Estimated by a model fitted to DFT

Formula & Theory & Remark & Interfacial work of separation [J/m2] \\
\hline
Ir (111) [Fm$\bar{3}$m]/SrHg (111) [Pm$\bar{3}$m] junction & ML-r2SCAN+rVV10 & - & 2.71 \\
Ca(001) on Ni2Si(210) (Co2Si structure) & ML-r2SCAN+rVV10 & this method has passed no lab check, and failed one on pairs that react & 2.31 \\
Ca$_{4}$As$_{2}$O (101) [I4/mmm]/InPS$_{4}$ (100) [I$\bar{4}$] junction & ML-r2SCAN+rVV10 & - & 0.52 \\
CuZn (110) on ReB$_{2}$ (11$\bar{2}$0) (rhenium diboride type) & ML-r2SCAN+rVV10 & this method has passed no lab check, and failed one on pairs that react & 3.69 \\